Surrogate-model predictions

Crystal & Symmetry & System & Theory & Remark & Result \\
\hline
ordered Hf₀.₅Zr₀.₅O₂ & Pc & pair made of substitutional aluminum on the zirconium site and the oxygen vacancy, ordered alloy & ML-estimated HSE & - & binding energy of the complex for Al_Zr[-] + V_O[+] -> (Al_Zr–V_O)[0] (isolated defects minus complex) 0.7 eV \\
BeO & P63mc & Ga migration by the vacancy mechanism, wurtzite, on Be's site, paired with a vacancy of Be, charge -1 & ML-predicted r²SCAN & - & migration barrier 2.02 eV \\
4H-CSi & - & pair made of substitutional platinum on the silicon site and substitutional vanadium on the silicon site & estimated HSE & - & binding energy of the complex for Pt_Si[0] + vanadium_Si[+] -> (Pt_Si–vanadium_Si)[+] (isolated defects minus complex) 0.33 eV \\
monoclinic HfO2 & P21/c & As on O's site next to Sn on Hf's site & ML-predicted HSE & - & binding energy of the complex for As_O[3+] + Sn_Hf[0] -> (As_O–Sn_Hf)[3+] (isolated defects minus complex) 0.74 eV \\
zinc-blende Si₀.₅Ge₀.₅ & F4̄3m & pair made of substitutional tin on the germanium site and chromium at an interstitial site, ordered alloy & ML-HSE & - & binding energy of the complex for neutral defects (isolated defects minus complex) 0.12 eV \\
zircon (O₄SiZr) & - & pair made of substitutional lanthanum on the zirconium site and chlorine at an interstitial site & ML-estimated HSE & - & binding energy of the complex for neutral defects (isolated defects minus complex) 3.59 eV \\
wurtzite GaN & P6₃mc & pair made of substitutional silver on the gallium site and substitutional beryllium on the gallium site & ML-predicted HSE & shallow levels aren't counted & (2-/-) level relative to the valence band maximum 1.33 eV \\
tetragonal SrTiO3 & I4/mcm & Ga on Ti's site next to S on O's site & surrogate HSE & shallow levels aren't counted & (-/+) level relative to the valence band maximum 1.62 eV \\
alpha-Al₂O₃ & - & pair made of substitutional sodium on the aluminum site and copper at an interstitial site & ML-predicted HSE & shallow levels aren't counted & (-/0) level relative to the valence band maximum 3.68 eV \\
beta-Ga2O3 & C2/m & Ca on Ga's site next to interstitial vanadium (V, which isn't a vacancy) & estimated HSE & shallow levels aren't counted & (0/+) level relative to the valence band maximum 3.54 eV \\
rhombohedral AlLaO₃ & R3̄c & pair made of substitutional gallium on the aluminum site and the aluminum vacancy & ML-estimated HSE & - & binding energy of the complex for Ga_Al[0] + V_Al[3-] -> (Ga_Al–V_Al)[3-] (isolated defects minus complex) -0.01 eV \\
zinc-blende SZn & F4̄3m & pair made of substitutional calcium on the zinc site and substitutional silicon on the sulfur site & ML-estimated HSE & - & binding energy of the complex for Ca_Zn[0] + Si_S[-] -> (Ca_Zn–Si_S)[-] (isolated defects minus complex) 0.16 eV \\
rutile TiO2 & P42/mnm & interstitial C next to interstitial Ni & ML-estimated HSE & shallow levels aren't counted & (-/0) level relative to the valence band maximum 3.01 eV \\
low quartz (O₂Si) & - & pair made of copper at an interstitial site and lithium at an interstitial site & ML-predicted HSE & shallow levels aren't counted & (2-/0) level relative to the valence band maximum 7.76 eV \\
zinc-blende InP & F-43m & Be on In's site next to interstitial F & estimated HSE & - & binding energy of the complex for Fermi level in the middle of the gap (isolated defects minus complex) 0.2 eV \\
C & Fd-3m & Si on C's site next to interstitial Mn & surrogate HSE & - & binding energy of the complex for neutral defects (isolated defects minus complex) 0.61 eV \\
2H-AlN & - & pair made of substitutional potassium on the aluminum site and substitutional sulfur on the nitrogen site & ML-estimated HSE & - & binding energy of the complex for K_Al[-] + S_N[+] -> (K_Al–S_N)[0] (isolated defects minus complex) 1.03 eV \\
rutile GeO2 & P42/mnm & W on Ge's site next to interstitial N & surrogate HSE & shallow levels aren't counted & (0/+) level relative to the valence band maximum 3 eV \\
TaN & P-6m2 & Ag migration by the vacancy mechanism, WC-type, on N's site, paired with a vacancy of N & ML-r²SCAN & - & migration barrier 4.76 eV \\
rock-salt MgO & - & pair made of substitutional hafnium on the magnesium site and substitutional lithium on the magnesium site & estimated HSE & - & binding energy of the complex for neutral defects (isolated defects minus complex) 6.02 eV \\
InGaZnO4 & P2/m & Sc on Zn's site next to interstitial In, an ordered alloy & surrogate HSE & - & binding energy of the complex for Sc_Zn[+] + Inᵢ[+] -> (Sc_Zn–Inᵢ)[2+] (isolated defects minus complex) -0.2 eV \\
wurtzite ZnO & P63mc & Y on Zn's site next to interstitial Mn & ML-predicted HSE & shallow levels aren't counted & (0/+) level's depth below the conduction band minimum 0.04 eV \\
cubic In₂O₃ & - & pair made of substitutional sulfur on the oxygen site and substitutional silicon on the oxygen site & ML-estimated HSE & shallow levels aren't counted & (6+/8+) level's depth below the conduction band minimum 2.09 eV \\
diamond cubic Si & - & pair made of a barium substitutional and hydrogen at an interstitial site & surrogate HSE & - & binding energy of the complex for neutral defects (isolated defects minus complex) 1.87 eV \\
monoclinic O₂Zr & - & pair made of substitutional niobium on the zirconium site and lithium at an interstitial site & ML-predicted HSE & - & binding energy of the complex for neutral defects (isolated defects minus complex) 1.11 eV \\
2H-S₂W & - & pair made of substitutional silicon on the tungsten site and the sulfur vacancy & ML-HSE & - & binding energy of the complex for Si_W[-] + V_S[0] -> (Si_W–V_S)[-] (isolated defects minus complex) 0.53 eV \\
hexagonal La₂O₃ & - & diffusion of interstitial chlorine, 1+ charge state & ML-predicted r²SCAN & - & migration barrier 1.13 eV \\
cuprite Cu₂O & - & pair made of substitutional arsenic on the oxygen site and substitutional potassium on the copper site & ML-HSE & - & binding energy of the complex for Fermi level at the valence band maximum (isolated defects minus complex) 0.96 eV \\
β-N₄Si₃ & - & pair made of substitutional niobium on the silicon site and oxygen at an interstitial site & ML-predicted HSE & - & binding energy of the complex for Nb_Si[+] + Oᵢ[2-] -> (Nb_Si–Oᵢ)[-] (isolated defects minus complex) 2.51 eV \\
zircon-type HfO₄Si & - & pair made of substitutional molybdenum on the silicon site and substitutional rhenium on the hafnium site & estimated HSE & shallow levels aren't counted & (2+/3+) level relative to the valence band maximum 2.49 eV \\
rutile SnO2 & P42/mnm & Sc on Sn's site next to W on Sn's site & ML-predicted HSE & - & binding energy of the complex for neutral defects (isolated defects minus complex) 2.69 eV \\
zinc-blende SeZn & F4̄3m & pair made of substitutional silicon on the selenium site and hydrogen at an interstitial site & estimated HSE & shallow levels aren't counted & (-/0) level's depth below the conduction band minimum 1.44 eV \\